Estimated by a model fitted to DFT

{"formula": "Fm-3m GdSb (100)/F-43m GaAs (110) junction", "xc": "ML-r2SCAN+rVV10", "remark": "this method failed a lab check: work of separation", "work of separation W_sep [J/m²]": 0.9}
{"formula": "P-3m1 CaZn2P2 (0001)/P63/mmc InSe (0001) junction", "xc": "ML-r2SCAN+rVV10", "work of separation W_sep [J/m²]": 0.45}
{"formula": "P6/mmm VB2 (10-11)/R-3m Ti8C5 (0001) junction", "xc": "ML-r2SCAN+rVV10", "work of separation W_sep [J/m²]": 4.7}
{"formula": "P4/mmm CuAu (110)/Fm-3m Ca (100) junction", "xc": "ML-r2SCAN+rVV10", "work of separation W_sep [J/m²]": 2.33}